Formula; Symmetry; Case; Functional; Remark; Result
LiMnTe2; R-3m; -; ML-HSE06; -; estimated bandgap energy 0.00 eV
Co(0001) on MoO2(−101) (tugarinovite structure); -; -; ML-r²SCAN+rVV10; this method failed a lab check; work of separation 1.87 J m-2
β-Al0.25In0.25Ga1.5O3/β-AlGaO3 heterojunction, coherently strained to (−201)-oriented β-Al0.25Ga1.75O3; -; -; an ML model of a dielectric-dependent hybrid + spin-orbit coupling; this method failed a lab check; conduction band offset Ec(β-AlGaO3) − Ec(β-Al0.25In0.25Ga1.5O3) 0.75 eV
β-In0.5Al1.5O3/β-Al1.25In0.5Ga0.25O3 heterojunction, coherently strained to (001)-oriented β-Al0.25Ga1.75O3; -; -; an ML model of a dielectric-dependent hybrid + spin-orbit coupling; this method failed a lab check; conduction band offset Ec(β-Al1.25In0.5Ga0.25O3) − Ec(β-Al1.5In0.5O3) -0.37 eV
amorphous Fe82B10Nb8; -; -; ML-r2SCAN; a learned potential made the glass; density 7.65 g/cm³
Sr2SnS4(100)/BaSrTi2O6(100) [perovskite (110)] junction; -; -; ML-r²SCAN+rVV10 with HSE06 band edges; -; valence band offset Ev(Sr2SnS4) − Ev(BaSrTi2O6) 1.09 eV
Ga1 O6 Sb3; Cmc2_1; -; ML-r²SCANh; without LO-TO splitting; highest phonon wavenumber at q = 0 (without LO–TO splitting) 769 1/cm
Ge2 Hf1 Ti1; Pnma; -; ML-r2SCAN; -; intrinsic resistivity at 300 K 40.2 micro-ohm cm
Ce5 P1 Pt2(112); I4/mcm; -; ML-r2SCAN; -; E_vac − EF 2.77 eV
Ti2GeSi3; C2221; Ge and Si on each other's sites, charge: 0; ML-r2SCAN; -; E_f (close antisite pair) -0.05 eV
VTaMnGe; F-43m; -; ML-HSE06; -; estimated bandgap energy 0.19 eV
Ca1 La1 O8 W2; P-1; -; ML-DD-r²SCANH with spin-orbit coupling; -; estimated bandgap energy 2.33 eV
a-Al2O3 covered by W3Ba; -; -; ML-r2SCAN; a learned potential made the glass; unrelaxed work of separation 1.78 J m-2
Cs2Hg3Sn2Te8; C2; (10-1) surface, from the bulk band edges; ML-r²SCAN+rVV10; -; VBM depth below vacuum 4.95 eV
BaTiO3/Ba0.5Sr0.5Hf0.25Ti0.75O3 on La0.5Y0.5ScO3(001); -; -; an ML model of a dielectric-dependent hybrid + spin-orbit coupling; this method failed a lab check; valence band offset Ev(BaTiO3) − Ev(Ba0.5Sr0.5Hf0.25Ti0.75O3) 0.26 eV
CaIn2O4; Pnma; -; ML-r²SCANh; -; ε_inf 3.99